Machine-learning estimates, not calculations

[surrogate HSE06] BN (space group F-43m), Ta replacing a B atom beside Mg replacing a B atom: reaction energy gain for Mg_B(-1) + Ta_B(+2) → Mg_B–Ta_B(+1) = 1.65 eV
[ML-HSE06] HfZrO4 (space group Pc), first-neighbour pair formed by substitutional Y on the Hf site and the Na_i defect, an ordered alloy: binding energy (Fermi level at the conduction band's bottom) = 0.11 eV
[estimated HSE06] α-Al2O3, beryllium at an aluminum site paired with an Y_Al substitution: pair binding energy for a Fermi level at the conduction band's bottom = 0.27 eV
[ML-HSE06] monoclinic HfO2, Y on Hf's site next to interstitial Cr: energy released by the reaction Y_Hf(-1) + Cr_i(+3) → Y_Hf–Cr_i(+2) = 0.93 eV
[ML-estimated HSE06] SiGe, ordered as zinc blende (the real alloy is random), Se on the Ge sublattice as a nearest neighbour of substitutional Sb on the Si site: association energy for Sb_Si(+1) + Se_Ge(0) → Sb_Si–Se_Ge(+1) = 0.74 eV
[ML-HSE06] rutile SnO2 (space group P42/mnm), first-neighbour pair formed by one Sb atom in place of a host Sn atom and the K_Sn substitutional defect: Fermi-level-dependent binding energy at the valence band's top = -0.08 eV
[ML-estimated HSE06] zinc-blende AlAs (space group F-43m), single In atom replacing Al immediately neighbouring one Cu atom in an interstitial position: binding energy (positive if they attract) (In_Al(0) + Cu_i(-1) → In_Al–Cu_i(-1)) = 0.13 eV
[ML-hybrid DFT (HSE06)] low quartz (SiO2), pair made of a substitutional Sb impurity at the Si site and the vanadium interstitial: binding energy (positive if they attract) (between neutral defects) = 3.19 eV
[ML-HSE06] beta-Si3N4, substitutional Te on the N site adjacent to substitutional Ba on the Si site: binding energy for Ba_Si(-1) + Te_N(+1) → Ba_Si–Te_N(0) = 2.27 eV
[estimated HSE] diamond cubic Si (space group Fd-3m), vanadium (V, which isn't a vacancy) on Si's site next to interstitial N: pairing energy ((vanadium_Si–Nᵢ)⁺¹ formed from vanadium_Si⁺¹ + Nᵢ⁰, energy released on pairing) = 0.99 eV
[estimated HSE06] β-Ga2O3, interstitial O atom in the first coordination shell of the Zn-on-Ga substitution: complex binding energy for total charge -1 = 0.18 eV
[ML-predicted HSE06] 2H-MoS2 (space group P63/mmc), Na at a Mo site beside C in place of one S atom: binding energy (positive if they attract) (between neutral defects) = 1.91 eV